# Values estimated by a neural network (not first-principles results)

Calculations on rock salt-type ZrN(110) covered by Ir(111) with ML-r2SCAN+rVV10 (remark: this method failed a lab check) yield an interfacial work of separation of 4.14 J/m^2.

Calculations on Al-terminated 211 MAX-type Nb2AlC(0001) covered by Nb(110) with ML-r2SCAN+rVV10 (remark: this method failed a lab check) yield an interfacial work of separation of 4.12 J/m^2.

Calculations on rock salt-type TaC(110) covered by W(110) with ML-r2SCAN+rVV10 (remark: this method failed a lab check) yield an interfacial work of separation of 5.40 J/m^2.

With ML-r2SCAN+rVV10, we obtain for wolframite-type InTaO4(−111) covered by Sb(0001) (remark: this method failed a lab check) an interfacial work of separation of 0.39 J/m^2.

Calculations on molybdenum disilicide-type MoSi2(001) covered by Os(0001) with ML-r2SCAN+rVV10 (remark: this method failed a lab check) yield an interfacial work of separation of 4.83 J/m^2.

With ML-r2SCAN+rVV10, we obtain for TiSi-terminated Mn5Si3-type Ti5Si3(10−11) covered by CoAl(110) (remark: this method failed a lab check) an interfacial work of separation of 3.41 J/m^2.

With ML-r2SCAN+rVV10, we obtain for wolframite-type MgWO4(−111) covered by Ni(001) (remark: this method failed a lab check) an interfacial work of separation of 1.29 J/m^2.

Calculations on Al-terminated 211 MAX-type V2AlC(0001) covered by Ta(110) with ML-r2SCAN+rVV10 (remark: this method failed a lab check) yield an interfacial work of separation of 4.32 J/m^2.